compound	symmetry	system	method	remark	result
ZrCO4	P-31m	-	ML-PBE0	-	clamped-ion dielectric permittivity ε(∞) 3.37
amorphous Tb₀.₈Si₀.₂O₁.₆ gate dielectric on 4H-SiC	-	-	ML-r2SCAN with hybrid band edges	a learned potential made the glass; this method failed a lab check; 4f levels left out	electron tunneling barrier 0.65 eV
1L-HfSe₂ on a Mo (100) electrode	-	-	ML-r2SCAN+rVV10	-	work of separation without relaxation 2.05 J/m2
TiN(001) on NbC(110) (rock salt structure)	-	-	ML-r2SCAN+rVV10	this method failed a lab check	work of separation 2.70 J/m2
SiMgOxNy glass (Si:Mg = 63:37, O:N = 65:35)	-	-	ML-r²SCAN	a learned potential made the glass	ε(0) 8.0
NbPrO₄	P3, no. 143	-	ML-r²SCAN	-	electronic dielectric permittivity εel (r2SCAN meta-GGA) 4.59
FeY₄Nd₃Si	Cmce, no. 64	-	ML-r²SCAN	4f levels left out	estimated E_gap 0.00 eV
Sr₃P₄Pb₄O₁₇	C2, no. 5	-	ML-r²SCAN	-	effective mass (holes) 4.3 m₀
InGaAs₂ (110)/NbNi₃ interface	-	-	ML-r²SCAN	-	interfacial energy σ 0.88 J/m2
AlZn₃Hf₂	P6₃/mmc, no. 194	-	ML-r²SCAN	-	ħω_p 3.59 eV
TlLaO₂Te	Pmmn, no. 59	(130)-oriented surface	ML-r2SCAN+rVV10	-	valence band maximum below the vacuum level 4.37 eV
Pb₂Sb₃O₆Br	P2₁/m, no. 11	-	ML-r2SCAN+rVV10	-	shear elastic modulus 15.4 GPa